Pd2Ge on top of Si(110) was studied in ML-r²SCAN, where its interface energy equals 0.4 J m-2.
Within ML-r²SCAN, PtGa2 on top of AlN(10-10) is found to have an interface energy of 2.0 J m-2.
ZrSi2 on GaN(10-10) was studied in ML-r²SCAN, where its interface energy equals 0.8 J m-2.
Within ML-r²SCAN, YPt3 on β-Ga2O3(-201) is found to have an interface energy of 0.1 J m-2.
Within ML-r²SCAN, VPd2 on top of InGaAs2(001) is found to have an interface energy of 0.4 J m-2.
Within ML-r²SCAN, VPt3 on top of In2AsP(001) is found to have an interface energy of 0.5 J m-2.
Within ML-r²SCAN, MnAs on top of ZnTe(110) is found to have an interface energy of 1.8 J m-2.
Within ML-r²SCAN, IrGe on CdS(000-1) is found to have an interface energy of 1.1 J m-2.
AuAl2 on CdS(10-10) was studied in ML-r²SCAN, where its interface energy equals 0.5 J m-2.
HfSi on top of BeTe(110) was studied in ML-r²SCAN, where its interface energy equals 1.0 J m-2.
Hf2Au on GaN(0001) was studied in ML-r²SCAN, where its interface energy equals -0.2 J m-2.
MoPt2Si3 on top of InAs(001) was studied in ML-r²SCAN, where its interface energy equals 0.8 J m-2.
Within ML-r²SCAN, NiSi2 on top of InAlAs2(001) is found to have an interface energy of 0.9 J m-2.
ZrGa2 on top of GaP(001) was studied in ML-r²SCAN, where its interface energy equals 0.7 J m-2.
LaSn3 on top of AlGaN2(0001) was studied in ML-r²SCAN, where its interface energy equals 0.8 J m-2.
VAu2 on top of 6H-SiC(000-1) was studied in ML-r²SCAN, where its interface energy equals 1.3 J m-2.
Within ML-r²SCAN, W2B on top of CdS(0001) is found to have an interface energy of 1.6 J m-2.
HfGa3 on top of β-Ga2O3(-201) was studied in ML-r²SCAN, where its interface energy equals -0.4 J m-2.
Ti5Ge3 on top of CdSe(10-10) was studied in ML-r²SCAN, where its interface energy equals 0.1 J m-2.
VGe2 on top of CdZnTe2(110) was studied in ML-r²SCAN, where its interface energy equals 1.1 J m-2.
TaMoN on top of GaN(000-1) was studied in ML-r²SCAN, where its interface energy equals -0.3 J m-2.
Within ML-r²SCAN, Gd on top of InP(110) is found to have an interface energy of -3.7 J m-2.
WIr3 on top of β-Ga2O3(001) was studied in ML-r²SCAN, where its interface energy equals 2.6 J m-2.
Within ML-r²SCAN, Pt2Ga3 on InGaP2(001) is found to have an interface energy of 0.8 J m-2.
Within ML-r²SCAN, HfNi2Ga on top of AlAs(001) is found to have an interface energy of 0.7 J m-2.
TiPt8 on top of AlAs(110) was studied in ML-r²SCAN, where its interface energy equals -0.2 J m-2.
Within ML-r²SCAN, Be5Au on top of diamond(111) is found to have an interface energy of 2.4 J m-2.
Within ML-r²SCAN, Ru2Si on β-Ga2O3(-201) is found to have an interface energy of 1.4 J m-2.
ZrCu5 on top of GaN(10-10) was studied in ML-r²SCAN, where its interface energy equals 0.5 J m-2.
Within ML-r²SCAN, MoRh3 on AlP(001) is found to have an interface energy of 0.5 J m-2.
Within ML-r²SCAN, HfH2 on top of InAlAs2(001) is found to have an interface energy of 0.7 J m-2.
TaB on BAs(110) was studied in ML-r²SCAN, where its interface energy equals 2.2 J m-2.